Output of a DFT surrogate for known or invented materials

formula & symmetry & system & functional & remark & result \\
\hline
Tl3YTe3 & P21/m, monoclinic & neutral missing tellurium atom (VTe), tellurium chemical potential at its upper limit & ML-DFT (r2SCAN) & - & formation energy 2.6 eV \\
Na8Mo2S & C2/m, monoclinic & - & ML-hybrid DFT (HSE06) & - & predicted band gap 0.0 eV \\
TaVRuAl & F-43m & - & ML-DFT (r2SCAN) & - & formation energy -0.5 eV per atom \\
Nb3RhIr4 & I4/mmm & - & ML-DFT (r2SCAN) & - & plasma frequency 4.7 eV \\
calcium iodate & P21/c, monoclinic & - & ML-r2SCAN+rVV10 & - & predicted band gap 4.2 eV \\
a-Ga2O3-La2O3 (molar ratio 89:11) & - & - & an ML model of a learned potential & - & density 4.5 g/cm³ \\
CaPd3O7 & R-3 & (3-2-12) surface, from the bulk band edges & ML-DFT (r2SCAN) & - & ionization potential 6.6 eV \\
amorphous Zr47La29Mo24 oxide & - & - & ML-r2SCAN+rVV10 & a learned potential made the glass & density 5.7 g/cm³ \\
Ba4Fe2Si2I5O6F5 & P1, triclinic & - & ML-hybrid DFT (HSE06) & - & predicted band gap 2.1 eV \\
GdY3Al4O12 & R32 & - & ML-DFT (r2SCAN) & - & hole mass 3.0 m_e \\
Hf2Zr3Ga3Ni2Ge2Pt3 & P1, triclinic & neutral missing gallium atom (VGa), gallium chemical potential at its upper limit & ML-DFT (r2SCAN) & - & formation energy 3.1 eV \\
MnTiO3 & R-3c & - & ML-B3LYP & without LO-TO splitting & highest zone-center phonon frequency 745 cm⁻¹ \\
Ba2PdZnGe2 & P-4m2, tetragonal & - & ML-r2SCAN+rVV10 & - & predicted band gap 0.0 eV \\
C12H17N4O6Si & Pmn21, orthorhombic & - & ML-r2SCAN+rVV10 & - & hole mass 9 m_e \\
ScPd6Ge(100) surface & Amm2, orthorhombic & - & ML-DFT (r2SCAN) & - & surface energy 1.5 J/m² \\
cubic FeCo(110) on a tetragonal InGaAs2(100) [zincblende (110)] substrate & - & - & ML-r2SCAN+rVV10 with HSE06 band edges & this method failed a lab check & electron barrier -0.2 eV \\
Cs2BaCa3Ce2S9(210) surface & P1, triclinic & - & ML-r2SCAN+rVV10 & - & ionization potential 4.7 eV \\
Sr15NbZr4Ti12O48 & P1, triclinic & - & ML-DFT (r2SCAN) & - & formation energy -3.4 eV per atom \\
tristrontium tungstate(21-34) surface & R-3, rhombohedral & - & ML-DFT (r2SCAN) & - & ionization potential 4.1 eV \\
LaAl6Ga5Sb12 & Imm2 & Mg on Al's site, in the growth that favours it most & ML-r2SCAN+rVV10 with HSE06 band edges & further charges may be stable & formation energy with Fermi level in mid gap 0.3 eV \\
Ba2NdRuO6 & Fm-3m, cubic & - & ML-r2SCAN+rVV10 & - & mean electron effective mass 0.7 electron masses \\
Fm-3m Li2Te(110) on F-43m InP(110) & - & - & ML-r2SCAN+rVV10 with HSE06 band edges & - & valence offset (film less substrate) -0.4 eV \\
Ca2HfNaAs4 & P4/m, tetragonal & - & ML-DFT (r2SCAN) & - & plasma frequency 3.8 eV \\
Sr2UO2N2(001) surface & I4/mmm, tetragonal & - & ML-DFT (r2SCAN) & - & ionization potential 2.6 eV \\
bilayer PbF4 & - & - & ML-r2SCAN+rVV10 & this method failed a lab check & work of separation 0.44 J/m² \\
Bi16As9Se2S8 & C222, orthorhombic & - & ML-DFT (r2SCAN) & - & shear modulus 18 GPa \\
Zn2RhIr & Fm-3m & - & ML-DFT (r2SCAN) & - & shear modulus 85 GPa \\
Sc6Cu2Ag & Immm, orthorhombic & - & ML-DFT (r2SCAN) & - & plasma frequency 1.6 eV \\
Sr3AgHBrF3 & Imm2, orthorhombic & - & ML-HSE06 with spin-orbit coupling where it matters, averaged at 300 K, over all directions & - & mean hole mass in HSE06 0.7 mₑ \\
2L-AcCCl & - & - & ML-r2SCAN+rVV10 & this method failed a lab check & work of separation 0.28 J/m² \\
La5Al3Br12 & R-3c, rhombohedral & - & ML-r2SCAN+rVV10 & - & hole mass 7 m_e \\
F-43m BAs(110) on I-42d CuGaSe2(101) & - & - & ML-r2SCAN+rVV10 with HSE06 band edges & - & valence offset (film less substrate) 0.3 eV \\